Machine-learning estimates, not calculations

According to estimated r2SCAN+rVV10, Im-3m Ta(110) deposited on P6_3/mmc Mg(0001) has an interfacial work of separation of 2.8 J/m2.
At the estimated r2SCAN+rVV10 level, Pm-3m Fe4N(100) deposited on I4_1/amd MoB(001) shows an interfacial work of separation of 5.1 J/m2.
According to estimated r2SCAN+rVV10, P42/mnm IrO2(100) on P63mc ZnO(10-10) (remark: this method failed a lab check: work of separation) has an interfacial work of separation of 1.2 J/m2.
According to estimated r2SCAN+rVV10, R-3m RbTbSe2(0001) deposited on R-3m Bi2GeTe4(0001) has an interfacial work of separation of 0.3 J/m2.
At the estimated r2SCAN+rVV10 level, Pm-3n W(100) deposited on Pm-3m LaPb3(100) shows an interfacial work of separation of 3.1 J/m2.
According to estimated r2SCAN+rVV10, Pnma Nb2C(201) deposited on R-3 CrCl3(0001) (remark: this method failed a lab check: work of separation) has an interfacial work of separation of 0.6 J/m2.
According to estimated r2SCAN+rVV10, Pm-3m VTc(110) on Pm-3m BaNbO3(100) has an interfacial work of separation of 2.6 J/m2.
At the estimated r2SCAN+rVV10 level, Cmcm HfTe5(010) deposited on P4_32_12 Cu2S(102) (remark: this method failed a lab check: work of separation) shows an interfacial work of separation of 0.4 J/m2.